# Surrogate-model predictions for real and hypothetical materials

Crystal, Symmetry, Case, Method, Remark, Transition level above valence band (+1/0) [eV]
BaGe₂P₂, P4₂mc, phosphorus-site carbon (C_P), ML-DD-RSH-CAM, further charges may be stable, 0.02
germanium dioxide, P6̄2m, oxygen-site tellurium (Te_O), ML-HSE06 hybrid DFT, further charges may be stable, 2.00
CdAlSbTe, R3m, Sb vacancy, ML-r²SCAN+rVV10 with HSE06 band edges, further charges may be stable, 0.54
CaSc2ZrO6, Pca21, F on O's site, ML-r²SCAN with HSE06 band edges, further charges may be stable, 5.16
monoclinic calcium gallate, -, calcium-site mercury (Hg_Ca), ML-r²SCAN with HSE06 band edges, further charges may be stable, 1.29
YGaO3, Pnma, Si on Ga's site, ML-DD-RSH-CAM, further charges may be stable, 7.02
WAlO₄, C2/m, hydrogen interstitial defect (Hᵢ), ML-r²SCAN with HSE06 band edges, further charges may be stable, 1.73
Si4Te5Se3, I-4, Te on Se's site, ML-HSE06 hybrid DFT, further charges may be stable, 0.10
ordered CdTe₀.₂₅Se₀.₇₅, Pmm2, cadmium-site yttrium (Y_Cd), ML-HSE06 hybrid DFT, further charges may be stable, 1.26
Al₁₄ZnP₁₆, I4̄2m, native zinc interstitial (Znᵢ), ML-HSE06 hybrid DFT, further charges may be stable, 1.55
W₃LiO₉F, Cc, native oxygen interstitial (Oᵢ), ML-HSE06 hybrid DFT, further charges may be stable, 1.88
gallium arsenide, P6₃mc, native arsenic interstitial (Asᵢ), ML-HSE06 hybrid DFT, further charges may be stable, 0.49
ordered Hg₀.₇₅Zn₀.₂₅S, P4̄3m, zinc-site aluminum (Al_Zn), ML-r²SCAN+rVV10 with HSE06 band edges, further charges may be stable, 1.02
Li3TaO4, C2/c, La on Ta's site, ML-HSE06 hybrid DFT, further charges may be stable, 1.25
Al2Zn3Ga4Sn3P12, P1, Er on Zn's site, ML-r²SCAN+rVV10 with HSE06 band edges, further charges may be stable; 4f levels left out, 1.88
Zn₂Sr₂As₃, C2/m, arsenic-site sulfur (S_As), ML-r²SCAN with HSE06 band edges, further charges may be stable, 0.61
Sr₆O₁₄, P4mm, oxygen on the strontium site (O_Sr), ML-HSE06 hybrid DFT, further charges may be stable, 0.58
LuLaTe₃As₂Se₃, P2, tellurium on the lanthanum site (Te_La), ML-HSE06 hybrid DFT, further charges may be stable, 0.43
AcLuO₃, P6/m, actinium vacancy (V_Ac), ML-HSE06 hybrid DFT, further charges may be stable, 0.74
VAgO₂F₂, P2₁, fluorine vacancy (Vac_F), ML-r²SCAN with HSE06 band edges, further charges may be stable, 1.62
Na₈OS₃, I4/mmm, sulfur-site nitrogen (N_S), ML-DD-RSH-CAM, further charges may be stable, 2.08
GaAlN2, P3m1, Si on Ga's site, ML-HSE06 hybrid DFT, further charges may be stable, 4.19
TmNaRb₂F₆, I4/m, fluorine vacancy (V_F), ML-r²SCAN with HSE06 band edges, further charges may be stable; 4f levels left out, 7.12
lanthanum borate, P2₁/m, lanthanum-site indium (In_La), ML-HSE06 hybrid DFT, further charges may be stable, 0.70
TiInO₃, P3̄1m, oxygen vacancy (V_O), ML-HSE06 hybrid DFT, further charges may be stable, 2.02
In₂Se₂S, I4₁md, selenium-site nitrogen (N_Se), ML-HSE06 hybrid DFT, further charges may be stable, 0.58
gadolinium vanadate, I4₁/amd, oxygen vacancy (Vac_O), ML-r²SCAN with HSE06 band edges, further charges may be stable, 3.62
PuBiBaO₆, P3̄1c, plutonium-site silicon (Si_Pu), ML-DD-RSH-CAM, further charges may be stable, 1.88
GeSe2, Pbcn, interstitial H, ML-HSE06 hybrid DFT, further charges may be stable, 1.31
beryllium chloride, Ibam, beryllium-site aluminum (Al_Be), ML-HSE06 hybrid DFT, further charges may be stable, 4.98
LiIn3As2Te2, P-4m2, Te vacancy, ML-DD-RSH-CAM, further charges may be stable, 0.68
MgGeAs2, I-42d, As on Ge's site, ML-HSE06 hybrid DFT, further charges may be stable, 1.11